Machine-learning estimates, not calculations

At the ML-predicted DFT-HSE06 level, a Ba-on-Hf substitution next to a Hf vacancy in ferroelectric orthorhombic hafnium oxide shows a binding energy of the complex (Ba$_\text{Hf}$[-2] + V$_\text{Hf}$[0] -> (Ba$_\text{Hf}$-V$_\text{Hf}$)[-2], positive if bound) of 1.96 eV.
According to ML-predicted DFT-HSE06, interstitial H next to interstitial Li in α-quartz silica (remark: shallow levels aren't counted) has a (0/+2) thermodynamic transition level above the valence band edge of 3.59 eV.
According to ML-predicted DFT-r2SCAN, Sb$_\text{i}$ diffusion in rhombohedral lithium tantalate (+3 charge state) has a migration barrier of 2.01 eV.
At the ML-DFT-HSE06 level, Mn$_\text{i}$ diffusion in InP (indium phosphide) (+1 charge state) shows a migration barrier of 0.67 eV.
At the surrogate DFT-r2SCAN level, Zr$_\text{i}$ diffusion in fluorite-type calcium fluoride (+2 charge state) shows a migration barrier of 2.24 eV.
At the ML-DFT-HSE06 level, a Ge-on-Si substitution next to a Sn-on-Si substitution in hafnon (hafnium silicate) shows a binding energy of the complex (Ge$_\text{Si}$[0] + Sn$_\text{Si}$[-2] -> (Ge$_\text{Si}$-Sn$_\text{Si}$)[-2], positive if bound) of 0.17 eV.
At the surrogate DFT-HSE06 level, a B-on-Hf substitution next to a F-on-O substitution in monoclinic HfZrO$_{4}$ (HZO) (space group Pc, #7) (an ordered alloy) shows a binding energy of the complex (B$_\text{Hf}$[0] + F$_\text{O}$[+1] -> (B$_\text{Hf}$-F$_\text{O}$)[+1], positive if bound) of 0.57 eV.
At the ML-estimated DFT-r2SCAN level, the P–vacancy pair moving on the Be sublattice in wurtzite beryllium oxide (+1 charge state) shows a migration barrier of 3.01 eV.
At the surrogate DFT-HSE06 level, a S-on-O substitution next to a W-on-In substitution in monoclinic InGaZnO$_{4}$ (IGZO) (space group P2/m, #10) (an ordered alloy) shows a binding energy of the complex (S$_\text{O}$[0] + W$_\text{In}$[+1] -> (S$_\text{O}$-W$_\text{In}$)[+1], positive if bound) of 0.09 eV.
According to surrogate DFT-HSE06, a Se-on-O substitution next to interstitial Co in bixbyite indium oxide (remark: shallow levels aren't counted) has a (+4/+5) thermodynamic transition level above the valence band edge of 0.46 eV.
According to ML-DFT-HSE06, an Ag-on-Ga substitution next to an Ag-on-Ga substitution in GaN (gallium nitride) has a binding energy of the complex (Ag$_\text{Ga}$[0] + Ag$_\text{Ga}$[0] -> (Ag$_\text{Ga}$-Ag$_\text{Ga}$)[0], positive if bound) of 0.49 eV.
At the surrogate DFT-r2SCAN level, Br$_\text{i}$ diffusion in rutile titanium dioxide (+3 charge state) shows a migration barrier of 1.21 eV.